# Neural-network predictions for known or invented materials (not calculations)

When 4H-SiC covered by Ta$_{0.9}$Sc$_{0.1}$O$_{1.75}$N$_{0.44}$ is calculated with ML-r2SCAN with hybrid band edges (remark: a learned potential made the glass; this method failed a lab check), the electron barrier is -0.08 eV. When Si covered by Ta$_{0.7}$B$_{0.3}$O$_{2.2}$ is calculated with ML-r2SCAN with hybrid band edges (remark: a learned potential made the glass; this method failed a lab check), the electron barrier is 0.72 eV. We ran ML-r2SCAN with hybrid band edges on amorphous Si0.9Mg0.1O1.9 on monolayer WSe2 (remark: a learned potential made the glass; this method failed a lab check) and found that its electron barrier is 2.14 eV. We ran ML-r2SCAN with hybrid band edges on GaN covered by Al$_{0.5}$Mg$_{0.5}$O$_{0.91}$N$_{0.23}$ (remark: a learned potential made the glass; this method failed a lab check) and found that its electron barrier is 1.34 eV. We ran ML-r2SCAN with hybrid band edges on GaN covered by Zr$_{0.8}$Nd$_{0.2}$O$_{1.5}$ (remark: a learned potential made the glass; this method failed a lab check; 4f levels left out) and found that its electron barrier is 1.30 eV. When ML MoS$_{2}$ covered by Si$_{0.7}$Ca$_{0.3}$O$_{1.7}$ is calculated with ML-r2SCAN with hybrid band edges (remark: a learned potential made the glass; this method failed a lab check), the electron barrier is 3.02 eV. We ran ML-r2SCAN with hybrid band edges on InGaAs$_{2}$ covered by Al$_{0.5}$Hf$_{0.5}$O$_{1.27}$N$_{0.32}$ (remark: a learned potential made the glass; this method failed a lab check) and found that its electron barrier is 2.64 eV. When amorphous B0.8Hf0.2O1.37N0.15 on Si is calculated with ML-r2SCAN with hybrid band edges (remark: a learned potential made the glass; this method failed a lab check), the electron barrier is 2.58 eV. When InGaSb$_{2}$ covered by Al$_{2}$Hf$_{2}$O$_{7}$ is calculated with ML-r2SCAN with hybrid band edges (remark: a learned potential made the glass; this method failed a lab check), the electron barrier is 3.15 eV. We ran ML-r2SCAN with hybrid band edges on InGaAs$_{2}$ covered by Ta$_{0.6}$La$_{0.4}$O$_{2.1}$ (remark: a learned potential made the glass; this method failed a lab check) and found that its electron barrier is 2.56 eV. We ran ML-r2SCAN with hybrid band edges on amorphous Y0.8Hf0.2O0.97P0.42 on 4H-SiC (remark: a learned potential made the glass; this method failed a lab check) and found that its electron barrier is -0.12 eV. When amorphous Zr2Lu2O7 on GaN is calculated with ML-r2SCAN with hybrid band edges (remark: a learned potential made the glass; this method failed a lab check), the electron barrier is 1.52 eV.